Output of a DFT surrogate for possibly hypothetical materials.

| Formula | Space group | Theory | Predicted electronic band gap [eV] |
|---|---|---|---|
| GdNi₄Ru | F4̄3m, cubic | ML-r2SCAN meta-GGA | 0.00 |
| quadruple perovskite YCu₃V₄O₁₂ | - | ML-r2SCAN meta-GGA | 0.00 |
| K3ZrS3 | C2/m | ML-r2SCAN+rVV10 | 0.45 |
| Fe₂IrAl₂ | I4/mmm, tetragonal | ML-r2SCAN meta-GGA | 0.00 |